Surrogate-model predictions

When a nearest-neighbor pair of substitutional tungsten on the hafnium sublattice and phosphorus on the hafnium site in ferroelectric orthorhombic HfO2 is calculated with ML-predicted HSE06, the stabilization energy of the pair in P_Hf(-1) + W_Hf(-1) → P_Hf–W_Hf(-2) is 0.26 eV.